Surrogate-model predictions

film of tetragonal SrGa4(103) on hexagonal ruthenium(0001)
functional: ML-r2SCAN+rVV10
work of separation: 2.9 J/m²

film of cubic indium phosphide (110) on orthorhombic silver selenate (011)
functional: ML-r2SCAN+rVV10
work of separation: 1.1 J/m²

film of hexagonal lithium peroxide (10-10) on tetragonal gold(I) iodide (001)
functional: ML-r2SCAN+rVV10
work of separation: 0.3 J/m²

film of cubic FeCo(110) on tetragonal praseodymium oxytelluride (101)
functional: ML-r2SCAN+rVV10
remark: this method failed a lab check: work of separation
work of separation: 1.4 J/m²

film of orthorhombic hafnium disilicide (021) on cubic nickel monoaluminide (110)
functional: ML-r2SCAN+rVV10
work of separation: 2.8 J/m²

film of hexagonal LaGa2(0001) on trigonal magnesium iodide (01-11)
functional: ML-r2SCAN+rVV10
remark: this method failed a lab check: work of separation
work of separation: 1 J/m²

Pnma BaCl2(001) on P-421m BaTe3(101)
functional: ML-r2SCAN+rVV10
work of separation: 0.5 J/m²

film of hexagonal vanadium diboride (10-11) on tetragonal CoPt(101)
functional: ML-r2SCAN+rVV10
work of separation: 3.6 J/m²

film of tantalum nitride (10-10) [P-6m2] on B2 ErMg(100)
functional: ML-r2SCAN+rVV10
work of separation: 3.3 J/m²

film of orthorhombic Cu3Sn(021) on orthorhombic Bi2TeO6(110)
functional: ML-r2SCAN+rVV10
remark: this method failed a lab check: work of separation
work of separation: 1.5 J/m²

film of AlB2-type yttrium disilicide (10-10) on body-centered tetragonal indium(101)
functional: ML-r2SCAN+rVV10
work of separation: 1.2 J/m²

film of face-centered cubic nickel(100) on tetragonal MnIr(110)
functional: ML-r2SCAN+rVV10
work of separation: 4.4 J/m²

film of 6H silicon carbide (0001)B on zircon-type calcium chromate (110)
functional: ML-r2SCAN+rVV10
work of separation: 1.7 J/m²

film of tetragonal ditantalum boride (001) on cubic Co2MnSi(110)
functional: ML-r2SCAN+rVV10
work of separation: 4.7 J/m²

film of tetragonal germanium dioxide (110) on tetragonal barium titanate (110)
functional: ML-r2SCAN+rVV10
work of separation: 1 J/m²

film of cubic Cu3Au(100) on bcc potassium(100)
functional: ML-r2SCAN+rVV10
work of separation: 1.2 J/m²

Pm-3m Cu3Au(110) on R-3 BaSnF6(10-10)
functional: ML-r2SCAN+rVV10
remark: this method failed a lab check: work of separation
work of separation: 0.4 J/m²

film of tetragonal V3B2(100) on monoclinic lutetium niobate (110)
functional: ML-r2SCAN+rVV10
remark: this method failed a lab check: work of separation
work of separation: 2 J/m²

film of cubic yttrium dodecaboride (111) on rhombohedral La2GeI2(0001)
functional: ML-r2SCAN+rVV10
remark: this method failed a lab check: work of separation
work of separation: 0.3 J/m²

film of cubic strontium sulfide (100) on cubic germanium telluride (100)
functional: ML-r2SCAN+rVV10
work of separation: 0.6 J/m²

film of cubic cobalt disilicide (111) on orthorhombic calcium sulfate (001)
functional: ML-r2SCAN+rVV10
remark: this method failed a lab check: work of separation
work of separation: 0.4 J/m²

film of trigonal CaMg2Sb2(0001) on hexagonal boron nitride (0001)
functional: ML-r2SCAN+rVV10
work of separation: 0.3 J/m²

film of cerium(001) on tugarinovite-structured tungsten dioxide (111)
functional: ML-r2SCAN+rVV10
remark: this method has passed no lab check, and failed one on pairs that react
work of separation: 2.6 J/m²

film of L10 NbIr(110) on orthorhombic Ru5Si3(110)
functional: ML-r2SCAN+rVV10
work of separation: 5.6 J/m²